Approximate values from a learned model for known or invented materials (not first-principles results).

Compound, Method, γ_int [J m⁻²]
AlAs(001) contacted by Pt3In, ML-r2SCAN meta-GGA, -0.08
CuGa2 on Ga2AsSb(001), ML-r2SCAN meta-GGA, 0.64
AlN(10-10) contacted by HfPt3, ML-r2SCAN meta-GGA, 2.24
MgEr on Cd2SeTe(110), ML-r2SCAN meta-GGA, -1.65
Gd3Si5 on Ga2AsSb(110), ML-r2SCAN meta-GGA, -0.02
SiGe(110) contacted by ErH2, ML-r2SCAN meta-GGA, 0.56
AlSb(001) contacted by MgRh, ML-r2SCAN meta-GGA, -0.21
HfNi2Ga on AlGaSb2(110), ML-r2SCAN meta-GGA, 0.61
diamond(001) contacted by Er3Si5, ML-r2SCAN meta-GGA, 3.60
TaPd3 on InAlP2(001), ML-r2SCAN meta-GGA, 0.49
4H-SiC(0001) contacted by FeGe, ML-r2SCAN meta-GGA, 2.21
ZnTe(110) contacted by Pt3Sn, ML-r2SCAN meta-GGA, 0.74
ZnO(0001) contacted by LaRh3, ML-r2SCAN meta-GGA, -2.17
diamond(001) contacted by MgLa, ML-r2SCAN meta-GGA, 2.75
Ge(001) contacted by ZrOs, ML-r2SCAN meta-GGA, 0.74
InGaP2(110) contacted by TiSi, ML-r2SCAN meta-GGA, 0.69
InGaP2(110) contacted by Ba, ML-r2SCAN meta-GGA, -1.93
Cd2SeTe(001) contacted by ZrC, ML-r2SCAN meta-GGA, 0.26
GaN(10-10) contacted by Hf5Sn3, ML-r2SCAN meta-GGA, 0.04
"RuSb on Si(110), with segregated In", ML-r2SCAN meta-GGA, 0.02
H-terminated diamond(111) contacted by PtTe, ML-r2SCAN meta-GGA, -0.41
H-terminated diamond(001) contacted by Be, ML-r2SCAN meta-GGA, 2.12
Ga2AsSb(001) contacted by Sc2Pt, ML-r2SCAN meta-GGA, -0.36
H-terminated diamond(110) contacted by PdSb2, ML-r2SCAN meta-GGA, -0.07
ZnS(110) contacted by HfN, ML-r2SCAN meta-GGA, 0.77
AlSb(110) contacted by NiGa, ML-r2SCAN meta-GGA, 0.75
CdS(10-10) contacted by TiSi2, ML-r2SCAN meta-GGA, 0.57
YRh on AlGaAs2(001), ML-r2SCAN meta-GGA, -0.20
HfMo2 on AlSb(001), ML-r2SCAN meta-GGA, 0.73
AlGaSb2(110) contacted by LaGa2, ML-r2SCAN meta-GGA, 0.37
GaAs(001) contacted by LaSe, ML-r2SCAN meta-GGA, 0.32
GaN(0001) contacted by CuSe2, ML-r2SCAN meta-GGA, 1.14